Estimates from a network trained on simulations for possibly hypothetical materials (not simulated directly):

| Formula | Symmetry | Method | Remark | Highest-frequency Γ mode without LO–TO splitting [cm⁻¹] |
|---|---|---|---|---|
| triclinic RbCN3 | No. 2 | ML-HSE06 | without LO-TO splitting | 2134 |
| Cs2NpTl3Si2O10 | Pm | ML-r2SCAN | without LO-TO splitting | 1015 |
| cubic Na6MgBr6Cl2 | No. 225 | ML-r²SCAN+rVV10 | without LO-TO splitting | 262 |
| monoclinic Cu2GaAlSe2O2 | No. 5 | ML-r2SCAN | without LO-TO splitting | 665 |
| orthorhombic yttrium chromium boride YCrB4 | No. 55 | ML-r2SCAN | without LO-TO splitting | 911 |
| VZr2O8 | C2/m | ML-r2SCAN | without LO-TO splitting | 1242 |
| rhombohedral CaScSb3O7 | No. 166 | ML-r2SCAN | without LO-TO splitting | 775 |
| monoclinic sodium manganese vanadium oxide Na6Mn2V4O15 | No. 13 | ML-r²SCAN+U | without LO-TO splitting | 928 |
| rhombohedral Mg6Te2PdS12 | No. 148 | ML-r2SCAN | without LO-TO splitting | 364 |
| monoclinic CsErP2O7 | No. 14 | ML-r2SCAN | without LO-TO splitting | 1239 |
| orthorhombic cesium metaarsenite | No. 57 | ML-r2SCAN | without LO-TO splitting | 818 |
| orthorhombic YGa intermetallic | No. 62 | ML-r2SCAN | without LO-TO splitting | 203 |
| tetragonal Ni3Ge2O7 | No. 139 | ML-r²SCANh | without LO-TO splitting | 790 |
| orthorhombic manganese zinc nickel telluride Mn6Zn2NiTe6 | No. 72 | ML-r²SCAN+rVV10 | without LO-TO splitting | 241 |
| tetragonal Ag2HgGeSe4 | No. 82 | ML-r²SCAN+rVV10 | without LO-TO splitting | 267 |
| orthorhombic rubidium magnesium gold oxide RbMgAuO2 | No. 67 | ML-r²SCAN+rVV10 | without LO-TO splitting | 658 |
| tetragonal manganese zinc tungsten oxide MnZn2W2O8 | No. 81 | ML-r2SCAN | without LO-TO splitting | 835 |
| tetragonal dicalcium ruthenate | No. 91 | ML-r2SCAN | without LO-TO splitting | 658 |
| BaS3O10 | P21/c | ML-r2SCAN | without LO-TO splitting | 1399 |
| trigonal La2SeS2 | No. 164 | ML-r2SCAN | without LO-TO splitting | 256 |
| Bi2GeSe4 | Fd-3m | ML-r²SCAN+rVV10 | without LO-TO splitting | 176 |
| ScOF | P4/nmm | ML-r²SCAN+rVV10 | without LO-TO splitting | 621 |
| orthorhombic BaFeGe4O10 | No. 18 | ML-r²SCAN+U | without LO-TO splitting | 923 |
| tetragonal Al5Sb4P | No. 82 | ML-r²SCAN+rVV10 | without LO-TO splitting | 393 |